Within ML-r2SCAN+rVV10 with HSE06 band edges, ZnTe(111)B grown on CuAlS2(101) is found to have a valence band discontinuity ΔE_v (positive if higher in the film) of 0.68 eV. LiI(110) grown on Hf2N2S(01-11) was studied in ML-r2SCAN+rVV10 with HSE06 band edges, where its valence band discontinuity ΔE_v (positive if higher in the film) equals -0.80 eV. LaSb5O12(10-14) grown on Si(110), coincidence cell 3 was studied in ML-r2SCAN+rVV10 with HSE06 band edges, where its valence band discontinuity ΔE_v (positive if higher in the film) equals -2.91 eV. P-3m1 La2O2S(0001) on F-43m CdTe(111)B, fit 2 was studied in ML-r2SCAN+rVV10 with HSE06 band edges, where its valence band discontinuity ΔE_v (positive if higher in the film) equals -0.92 eV. cubic LaAlO3(100) grown on Cs2SnCl6(111) was studied in ML-r2SCAN+rVV10 with HSE06 band edges, where its valence band discontinuity ΔE_v (positive if higher in the film) equals 2.01 eV. Within ML-r2SCAN+rVV10 with HSE06 band edges, P-3m1 HfS2(0001) on F-43m GaN(111)A, fit 2 is found to have a valence band discontinuity ΔE_v (positive if higher in the film) of 1.58 eV. Pmc21 ScAlN2(110) [wurtzite (10-10)] on Pm-3m BaSnO3(100) was studied in ML-r2SCAN+rVV10 with HSE06 band edges, where its valence band discontinuity ΔE_v (positive if higher in the film) equals 1.71 eV. Within ML-r2SCAN+rVV10 with HSE06 band edges, I4/mcm Ba3TiS5(001) on Ia-3 Lu2O3(100) is found to have a valence band discontinuity ΔE_v (positive if higher in the film) of 2.70 eV.